Estimated by a model fitted to DFT

formula & space group & case & functional & result \\
\hline
theta-Al2O3 & - & complex of a substitutional indium impurity at the aluminum site and a substitutional silicon impurity at the aluminum site & estimated hybrid DFT (HSE06) & Eb for (In_{Al}–Si_{Al})′ from In_{Al}^{×} + Si_{Al}′ (isolated defects minus complex) 0.53 eV \\
2H-WSe2 & P63/mmc, hexagonal & complex of a substitutional magnesium impurity at the tungsten site and a chlorine interstitial & estimated hybrid DFT (HSE06) & Eb for neutral pair from neutral constituents (isolated defects minus complex) 2.11 eV \\
ZnO & - & complex of a substitutional aluminum impurity at the zinc site and a substitutional molybdenum impurity at the zinc site & ML-predicted hybrid DFT (HSE06) & Eb for neutral pair from neutral constituents (isolated defects minus complex) -0.28 eV \\
GaN & - & complex of a substitutional tin impurity at the gallium site and a lithium interstitial & surrogate hybrid DFT (HSE06) & Eb for Fermi level in the middle of the gap (isolated defects minus complex) -0.45 eV \\
polar orthorhombic HfO2 & Pca21, orthorhombic & complex of a substitutional copper impurity at the hafnium site and a substitutional sulfur impurity at the oxygen site & ML-estimated hybrid DFT (HSE06) & Eb for (Cu_{Hf}–S_{O})^{•••••} from Cu_{Hf}′ + S_{O}^{••••••} (isolated defects minus complex) 4.69 eV \\
monoclinic Ga2O3 & - & complex of a substitutional chlorine impurity at the oxygen site and a carbon interstitial & ML-hybrid DFT (HSE06) & Eb for (Cl_{O}–C_{i})^{••} from Cl_{O}^{•} + C_{i}^{•} (isolated defects minus complex) -0.81 eV \\
cubic C & Fd-3m, cubic & complex of substitutional aluminum and an oxygen interstitial & estimated hybrid DFT (HSE06) & Eb for (Al_{C}–O_{i})^{×} from Al_{C}^{×} + O_{i}^{×} (isolated defects minus complex) 2.07 eV \\
monoclinic ZrO2 & P21/c & Y on Zr's site next to interstitial C & ML-hybrid DFT (HSE06) & Eb for Fermi level in the middle of the gap (isolated defects minus complex) 1.15 eV \\
bixbyite Sc2O3 & - & complex of a substitutional beryllium impurity at the scandium site and a substitutional tantalum impurity at the scandium site & ML-predicted hybrid DFT (HSE06) & Eb for (Be_{Sc}–Ta_{Sc})′ from Be_{Sc}′ + Ta_{Sc}^{×} (isolated defects minus complex) 0.36 eV \\
hexagonal La2O3 & P-3m1, trigonal & complex of a substitutional iron impurity at the lanthanum site and a chlorine interstitial & ML-estimated hybrid DFT (HSE06) & Eb for Fermi level at the conduction band minimum (isolated defects minus complex) 0.39 eV \\
α-quartz SiO2 & - & complex of a substitutional tellurium impurity at the oxygen site and a native oxygen interstitial & surrogate hybrid DFT (HSE06) & Eb for (Te_{O}–O_{i})^{×} from Te_{O}^{×} + O_{i}^{×} (isolated defects minus complex) 2.91 eV \\
monoclinic InGaZnO4 & P2/m, monoclinic & complex of a substitutional selenium impurity at the oxygen site and a zinc monovacancy, chemically ordered alloy & ML-estimated hybrid DFT (HSE06) & Eb for (Se_{O}–V_{Zn})^{••} from Se_{O}^{•} + V_{Zn}^{•} (isolated defects minus complex) 4.02 eV \\
monoclinic HfZrO4 & Pc, monoclinic & complex of a substitutional sulfur impurity at the oxygen site and a substitutional silicon impurity at the oxygen site, chemically ordered alloy & surrogate hybrid DFT (HSE06) & Eb for (S_{O}–Si_{O})^{••••••••} from S_{O}^{••} + Si_{O}^{••••••} (isolated defects minus complex) -0.47 eV \\
Si & - & complex of a copper interstitial and a vanadium interstitial & ML-hybrid DFT (HSE06) & Eb for Fermi level at the valence band maximum (isolated defects minus complex) -0.34 eV \\
cubic Cu2O & Pn-3m, cubic & complex of a substitutional sodium impurity at the copper site and a substitutional tellurium impurity at the oxygen site & estimated hybrid DFT (HSE06) & Eb for (Na_{Cu}–Te_{O})^{•••} from Na_{Cu}^{×} + Te_{O}^{••} + h⁺ (isolated defects minus complex) 0.69 eV \\
anatase TiO2 & I41/amd, tetragonal & complex of a substitutional fluorine impurity at the oxygen site and a substitutional zirconium impurity at the titanium site & surrogate hybrid DFT (HSE06) & Eb for (F_{O}–Zr_{Ti})^{•} from F_{O}^{•} + Zr_{Ti}^{×} (isolated defects minus complex) -0.09 eV \\